Rough figures, taken from calculations and perturbed at random

| Crystal | Symmetry | Case | Theory | Remark | Result |
|---|---|---|---|---|---|
| ZrO2 | P21/c | Sr_Zr–V_Zr complex in charge state -6, monoclinic | approximate r2SCAN | The guest and the vacancy have formal charges of one sign, so they may repel, and be kept together only by the definition | energy barrier for diffusion (excluding formation) (along [0 1 0]) 2.91 eV |
| zinc-blende BAs | - | interstitial Ge, q = 0 | approximate r2SCAN | - | diffusion barrier (in all three dimensions) 1.56 eV |
| InP | F-43m | Sn_In-V_In pair in charge state -2, zinc-blende | approximate HSE06 | - | rate-limiting migration barrier (in all three dimensions) 2.1 eV |
| TiC | Fm-3m | vanadium migration by the vacancy mechanism, rock-salt, on Ti's site, paired with a vacancy of Ti | approximate r2SCAN meta-GGA | The search reached its limit of time before it had tried every likely hop, so a lower path is likelier than usual; The C atoms round a vacancy of Ti can bond to each other in many ways, of which a search meets only some | 3D migration barrier 4.81 eV |
| zinc-blende ZnSe | - | +1 state of interstitial W, unpaired electrons: 1 | approximate r2SCAN | The search reached its limit of time before it had tried every likely hop, so a lower path is likelier than usual; If the spin changes on the way, to 3 unpaired electrons, the barrier in r2SCAN could be as low as 0.72 eV | energy barrier for diffusion (excluding formation) (in all three dimensions) 1.05 eV |
| BN | P63/mmc | Hf migration by the interstitial mechanism, hexagonal, charge +2, unpaired electrons: 2 | approximate r2SCAN | - | hopping barrier for long-range diffusion (within the (0 0 1) plane) 1.14 eV |